Surrogate-model predictions

Compound, Symmetry, Case, Functional, Result
Si-I, -, Zn_Si-Sb_Si complex, ML-estimated HSE06, binding energy for Fermi level at the valence band maximum (positive if bound) 0.54 eV
zinc-blende GaAs, F-43m, Al on Ga's site next to Na on Ga's site, estimated HSE06, binding energy for neutral defects (positive if bound) 0.09 eV